Machine-learning estimates, not calculations

| Crystal | Functional | Remark | Result |
|---|---|---|---|
| Pm-3m Fe4N(100) on Pm-3m NbO(100) | surrogate r²SCAN+rVV10 | - | separation work 4.3 J/m^2 |
| antiperovskite Ti3InN(111) on top of rhombohedral ZrCl2(0001) | surrogate r²SCAN+rVV10 | this method failed a lab check: work of separation | separation work 0.3 J/m^2 |
| Y(0001) deposited on RhSi(001) (FeSi structure) | surrogate r²SCAN+rVV10 | this method has passed no lab check, and failed one on pairs that react | ideal work of separation (W_sep) 3.4 J/m^2 |
| cubic SiC2N4(111) on top of cubic Na2S(111) | surrogate r²SCAN+rVV10 | - | separation work 1.1 J/m^2 |